Values estimated by a neural network for possibly hypothetical materials (not calculations)

When GeNbO$_{x}$ glass (Ge:Nb = 59:41) is calculated with ML-r2SCAN+rVV10 (remark: a learned potential made the glass), the elastic modulus (E) is 52.1 GPa.

We ran ML-r2SCAN+rVV10 on AlPZnO$_{x}$ glass (Al:P:Zn = 42:30:28) (remark: a learned potential made the glass) and found that its elastic modulus (E) is 86 GPa.

We ran ML-r²SCAN on amorphous Co63Ta17B14Fe6 (remark: a learned potential made the glass; the modulus is about 15% above a fully relaxed glass's) and found that its elastic modulus (E) is 181 GPa.

When Ta–Mg–N glass (65 at.% Ta, 21 at.% Mg and 14 at.% N, ρ = 2.272 g/cm³) is calculated with ML-r2SCAN+rVV10 (remark: a learned potential made the glass), the elastic modulus (E) is 141 GPa.

We ran ML-r2SCAN+rVV10 on TiZrAlO$_{x}$ glass (Ti:Zr:Al = 71:15:14) (remark: a learned potential made the glass) and found that its elastic modulus (E) is 132 GPa.

When InLaCaO$_{x}$ glass (In:La:Ca = 52:24:24) is calculated with ML-r2SCAN+rVV10 (remark: a learned potential made the glass), the elastic modulus (E) is 86 GPa.

When Si-Al-B-O-N glass (cation ratio Si:Al:B = 66:20:14, N/(N+O) = 0.42) is calculated with ML-r2SCAN+rVV10 (remark: a learned potential made the glass), the elastic modulus (E) is 139 GPa.

When amorphous P5Te39Se56 is calculated with ML-r2SCAN+rVV10 (remark: a learned potential made the glass), the elastic modulus (E) is 15.7 GPa.

We ran ML-r2SCAN+rVV10 on amorphous Mo65Si15Hf13Ti7 oxide (remark: a learned potential made the glass) and found that its elastic modulus (E) is 49.9 GPa.

We ran ML-r2SCAN+rVV10 on ZnBiSiO$_{x}$ glass (Zn:Bi:Si = 72:19:9) (remark: a learned potential made the glass) and found that its elastic modulus (E) is 71 GPa.

We ran ML-r2SCAN+rVV10 on B–C–N glass (78 at.% B, 15 at.% C and 7 at.% N, ρ = 2.099 g/cm³) (remark: a learned potential made the glass) and found that its elastic modulus (E) is 252 GPa.

When Si–As–Te glass (6 at.% Si, 30 at.% As and 64 at.% Te) is calculated with ML-r2SCAN+rVV10 (remark: a learned potential made the glass), the elastic modulus (E) is 18.9 GPa.

We ran ML-r2SCAN+rVV10 on InSiAlO$_{x}$ glass (In:Si:Al = 69:27:4) (remark: a learned potential made the glass) and found that its elastic modulus (E) is 96 GPa.

When Ag–Ge–Se–S glass (4 at.% Ag, 20 at.% Ge, 53 at.% Se and 23 at.% S) is calculated with ML-r2SCAN+rVV10 (remark: a learned potential made the glass), the elastic modulus (E) is 15.1 GPa.

We ran ML-r2SCAN+rVV10 on amorphous Zn57Ge36In7 oxide (remark: a learned potential made the glass) and found that its elastic modulus (E) is 84 GPa.

We ran ML-r2SCAN+rVV10 on Ti–Ga–Se glass (42 at.% Ti, 11 at.% Ga and 47 at.% Se) (remark: a learned potential made the glass) and found that its elastic modulus (E) is 67 GPa.